| Crystal | Symmetry | System | Method | Remark | Result |
|---|---|---|---|---|---|
| In₂Sn | P3̄m1 | - | ML-r2SCAN meta-GGA | - | predicted band-gap energy 0.00 eV |
| Cs₂K₂Sb₃As₄Pb (0001) | P3m1 | - | ML-r²SCAN+rVV10 | - | surface formation energy 0.29 J/m^2 |
| Li₅SbO₅ | C2/m | - | ML-r2SCAN meta-GGA | without LO-TO splitting | highest optical phonon frequency at Γ 727 cm⁻¹ |
| kesterite AgCuZnSnSe₄ | - | aluminum-on-tin substitution (AlSn) | ML-r²SCAN+rVV10 with HSE06 band edges | further charges may be stable | acceptor level (-1/0) above E_v 0.03 eV |
| InGaP₂(001) covered by Ca₂In | - | - | ML-r2SCAN meta-GGA | - | areal energy density of the interface -1.09 J/m^2 |
| Cmcm SrSn(001) on P-43m Cu3NbSe4(100) | - | - | ML-r²SCAN+rVV10 with HSE06 band edges | this method failed a lab check | E_c − E_F at the interface 0.47 eV |
| amorphous W38B42Nb20 | - | - | ML-r2SCAN meta-GGA | a learned potential made the glass; the modulus is about 15% above a fully relaxed glass's | Young's modulus (Y) 288 GPa |
| MgTa₂Ir₃Sb₃ | Cc | tin-on-antimony substitution (SnSb) | ML-r²SCAN with HSE06 band edges | further charges may be stable | donor level (0/+1) above E_v 0.08 eV |
| 6H-SiC(0001̄) covered by Mo₂N | - | - | ML-r2SCAN meta-GGA | - | areal energy density of the interface 1.10 J/m^2 |
| BaIn2Te2 | Pmm2 | (211) surface | ML-r²SCAN+rVV10 | - | surface formation energy 0.42 J/m^2 |
| RbSiTe₂ | Fmm2 | Si/Rb site exchange, charge: 0 | ML-r2SCAN meta-GGA | - | ΔE for site exchange of a nearby atom pair 2.92 eV |
| Mg2SiO4 | Pnma | Cr on Mg's site, in the growth that favours it most | ML-r²SCAN with HSE06 band edges | further charges may be stable | defect formation enthalpy with the Fermi energy at midgap 0.43 eV |
| K2GaPoI2Br5 | P31m | - | ML-r²SCAN+rVV10 | - | conduction-band effective mass 0.50 m₀ |
| amorphous SiO2/HfO2 with an oxide layer of Te, at 10.9×10¹⁴ cations/cm² | - | - | ML-r2SCAN meta-GGA | a learned potential made the glass; this method failed a lab check; the HfO2 is largely crystalline | V_t shift -0.913 V |
| K2Co(BO3)2·4H2O | P21/c | at 300 K | ML-r²SCAN+U+rVV10 | - | lattice thermal conductivity without isotope scattering 1.40 W/(m·K) |
| Cu₃TaTe₃S | R3m | - | ML-HSEsol | - | predicted band-gap energy 1.72 eV |
| Ca₂Hf₃O₈ (110) | C2/m | from the bulk band edges | ML-r2SCAN meta-GGA | - | VBM depth below vacuum 6.69 eV |
| Hf₂PtSi₂ | P4/mbm | - | ML-r2SCAN meta-GGA | - | Drude plasma frequency 2.56 eV |
| interface of AlAsSb (Sb content 56.25%) with AlGaSb (Al content 6.25%), coherently strained to (001)-oriented Al₀.₀₆₂₅Ga₀.₉₃₇₅Sb | - | - | ML-HSE06 + spin-orbit coupling | this method failed a lab check | conduction band offset ΔE_c (positive if lower in AlAs₀.₄₃₇₅Sb₀.₅₆₂₅) -0.10 eV |
| Zr3Ir on InP(001) | - | - | ML-r2SCAN meta-GGA | - | areal energy density of the interface -0.91 J/m^2 |
| ZnAs₃ | Im3̄ | - | ML-r2SCAN meta-GGA | without LO-TO splitting | highest optical phonon frequency at Γ 247 cm⁻¹ |
| Na4Ca3Si2N6 | C2/m | - | ML-r²SCAN+rVV10 | - | shear elastic modulus 46.8 GPa |
| interface of LaInO₃ with PbSnO₃, coherently strained to (001)-oriented Ba₀.₅Pb₀.₅ZrO₃ | - | - | an ML model of a dielectric-dependent hybrid + spin-orbit coupling | this method failed a lab check | conduction band offset ΔE_c (positive if lower in LaInO₃) -1.38 eV |
| Cr₄C₂InS | P6̄m2 | - | ML-r2SCAN meta-GGA | - | Drude plasma frequency 2.00 eV |